A machine-learned model estimated all of the following values to approximate the stated functional; they are not calculations or measurements. Some random noise has been added.

The value we adopt for the estimated HSE06 binding energy (cost of moving the two defects far apart, all species neutral) of the nearest-neighbour pair of the Ta_i defect and As substituting for Si in Si is 0.3 eV.
Turning to Zn on a host lattice site placed at the Ta-on-Ge(001) interface (remark: an idealized interface), the estimated r2SCAN segregation energy (minimum dopant energy over interface sites minus its energy within the semiconductor) amounts to -0.7 eV.
According to estimated r2SCAN, the relaxed interfacial work of separation for a film of CuPd(110) on PdCoO2(01-12) (delafossite structure) with 7.7 B atoms per square nanometre at the interface (remark: not checked against measurements) equals 2.13 J/m².
This section concerns Sc occupying one Si site as a nearest neighbour of an extra Pd atom between lattice sites in SiGe (F-43m), whose pair dissociation energy (energy needed to split the neutral pair into isolated neutral defects) in estimated HSE06 is 1.93 eV.
The entry for a pair of adjacent defects in bixbyite Sc2O3 comprising C at an interstitial site and one Sr atom in place of a host Sc atom records the estimated HSE06 pair binding strength (energy by which the neutral pair lies below its separate neutral constituents) as 2.65 eV.
What does estimated HSE06 give for the total complex binding energy (summed formation energies of the neutral constituents minus that of the neutral cluster) of the vacancy-dopant cluster Mg2Be2V in silicon? 6.0 eV.
When a complex of the Ta-on-Si substitution and the Pt-on-Si substitution at nearest-neighbour separation in SiGe, ordered as zinc blende (the real alloy is random) is treated with estimated HSE06, the binding energy (cost of moving the two defects far apart, all species neutral) is 1.7 eV.
Checked the estimated r2SCAN+rVV10 work of separation for the interface between Au(111) and orthorhombic perovskite-type LaGaO3(010) containing an amount of P equivalent to 2/3 ML (remark: this method failed a lab check: a work of adhesion's change between two substrates) and got about 1.1 J/m2.
For a system consisting of interstitial Pd next to one Sn atom in place of a host Al atom in α-Al2O3, the estimated HSE06 neutral binding energy (referenced to the two isolated neutral defects, positive if pairing is favoured) is 1.1 eV.
In the case of an extra Zn atom between lattice sites paired with the Nb interstitial at nearest-neighbour distance in θ-Al2O3, the binding energy (neutral pair relative to its separate neutral parts, positive if bound) from estimated HSE06 is about 0.0 eV.
Entry for an interface holding Mg at 9.2 atoms per nm² between V(110) and Zr-ended Zr2SnC(0001) (211 MAX structure) (remark: not checked against measurements): estimated r2SCAN film-substrate work of separation (including relaxation, with the impurity remaining on the surface where it is more stable) = 2.0 J/m2.
With the estimated HSE06 functional, the attachment energy (one extra neutral interstitial joining a neutral cluster, positive if bound) for an extra N atom between lattice sites trapped by a vacancy with two Te on neighbouring lattice sites in germanium works out to 1.92 eV.
